Machine-learning estimates, not calculations

Within ML-estimated r2SCAN+rVV10, I41md TaP(101) on C2/c Cu6Sn5(110) is found to have an ideal work of separation of 2.17 J m-2.

a Pt6Si5(001)/Hf2S(0001) junction was studied in ML-estimated r2SCAN+rVV10, where its ideal work of separation equals 4.45 J m-2.

a HfRu(100)/V3Si(110) junction was studied in ML-estimated r2SCAN+rVV10, where its ideal work of separation equals 5.3 J m-2.

Fm-3m Al(110) on Fm-3m CaO(100) was studied in ML-estimated r2SCAN+rVV10 (remark: this method failed a lab check: work of separation), where its ideal work of separation equals 0.86 J m-2.

a Cr(100)/DyH2(110) junction was studied in ML-estimated r2SCAN+rVV10, where its ideal work of separation equals 1.91 J m-2.

a ThRh3(100)/Pd(100) junction was studied in ML-estimated r2SCAN+rVV10, where its ideal work of separation equals 4 J m-2.

Within ML-estimated r2SCAN+rVV10, Ce(001) deposited on α-silicon nitride-structured Si3N4(10−10) (remark: this method failed its lab check) is found to have an ideal work of separation of 3.2 J m-2.

Within ML-estimated r2SCAN+rVV10, a tetragonal MoO2(100)/Ti3SiC2(0001) junction is found to have an ideal work of separation of 4.32 J m-2.

Within ML-estimated r2SCAN+rVV10, a ScS(100)/HfS2(0001) junction (remark: this method failed a lab check: work of separation) is found to have an ideal work of separation of 0.72 J m-2.

Within ML-estimated r2SCAN+rVV10, an YbIn(111)/LaZn(111) junction is found to have an ideal work of separation of 2.52 J m-2.

Within ML-estimated r2SCAN+rVV10, a monoclinic MoO2(10-1)/hexagonal MoS2(0001) junction (remark: this method failed a lab check: work of separation) is found to have an ideal work of separation of 0.27 J m-2.

a Cr(100)/K2PtCl6(100) junction was studied in ML-estimated r2SCAN+rVV10 (remark: this method failed a lab check: work of separation), where its ideal work of separation equals 1.32 J m-2.

Within ML-estimated r2SCAN+rVV10, a LaMg3(111)/MgB9N(0001) junction (remark: this method failed a lab check: work of separation) is found to have an ideal work of separation of 2.52 J m-2.

Pt(001) on B-ended Ta2B(001) (CuAl2 structure) was studied in ML-estimated r2SCAN+rVV10 (remark: this method has passed no lab check, and failed one on pairs that react), where its ideal work of separation equals 5.28 J m-2.

Within ML-estimated r2SCAN+rVV10, Al(001) deposited on BeAl2O4(100) (remark: this method failed a lab check: a work of adhesion's change between two substrates) is found to have an ideal work of separation of 1.65 J m-2.

a Sb2Te(0001)/Co3O4(111) junction was studied in ML-estimated r2SCAN+rVV10 (remark: this method failed a lab check: work of separation), where its ideal work of separation equals 1.05 J m-2.

a Pt2Te3(0001)/YGe3(010) junction was studied in ML-estimated r2SCAN+rVV10, where its ideal work of separation equals 1.49 J m-2.

Within ML-estimated r2SCAN+rVV10, a PtIn2(111)/Li(110) junction is found to have an ideal work of separation of 1.84 J m-2.

Within ML-estimated r2SCAN+rVV10, a TiSb2(101)/GaAs(110) junction (remark: this method failed a lab check: work of separation) is found to have an ideal work of separation of 0.95 J m-2.

an YCo5(11-21)/MnAl(001) junction was studied in ML-estimated r2SCAN+rVV10, where its ideal work of separation equals 4.16 J m-2.

a Ti2O(0001)/Mg2SiO4(100) junction was studied in ML-estimated r2SCAN+rVV10 (remark: this method failed a lab check: work of separation), where its ideal work of separation equals 1.48 J m-2.

Within ML-estimated r2SCAN+rVV10, P6/mmm FeSn(0001) on Pm-3m LaZn(111) is found to have an ideal work of separation of 2.74 J m-2.

Within ML-estimated r2SCAN+rVV10, a W2C(101)/MoB2(10-11) junction is found to have an ideal work of separation of 5.28 J m-2.

a Nb2GaC(0001)/Si(100) junction was studied in ML-estimated r2SCAN+rVV10 (remark: this method failed a lab check: work of separation), where its ideal work of separation equals 3.92 J m-2.

Within ML-estimated r2SCAN+rVV10, a WC(10-10)/InGaAs2(001) [zincblende (100)] junction (remark: this method failed a lab check: work of separation) is found to have an ideal work of separation of 1.73 J m-2.

a TaSi2(0001)/ilmenite-type CaSnO3(0001) junction was studied in ML-estimated r2SCAN+rVV10 (remark: this method failed a lab check: work of separation), where its ideal work of separation equals 0.76 J m-2.

P4/mmm NbRu(101) on F-43m CdS(110) was studied in ML-estimated r2SCAN+rVV10 (remark: this method failed a lab check: work of separation), where its ideal work of separation equals 2.09 J m-2.

a PdSe2(001)/Te(10-10) junction was studied in ML-estimated r2SCAN+rVV10, where its ideal work of separation equals 0.39 J m-2.

P4/nmm LaSF(001) on R-3m CuInO2(11-20) was studied in ML-estimated r2SCAN+rVV10, where its ideal work of separation equals 0.88 J m-2.

Within ML-estimated r2SCAN+rVV10, a KNdS2(0001)/Fe2O3(0001) junction is found to have an ideal work of separation of 0.82 J m-2.

Within ML-estimated r2SCAN+rVV10, Fd-3m LuIr2(100) on I41md TaAs(103) is found to have an ideal work of separation of 2.97 J m-2.

Within ML-estimated r2SCAN+rVV10, a NbP(103)/TaSi2(10-10) junction is found to have an ideal work of separation of 2.76 J m-2.